Estimated by a model fitted to DFT

Calculations on the Pt$_{3}$Si(11$\bar{1}$) (C2/m)/PdF$_{4}$(010) (Fdd2) interface with ML-predicted r2SCAN+rVV10 (remark: this method failed a lab check: work of separation) yield a work of separation of 3.39 J/m2.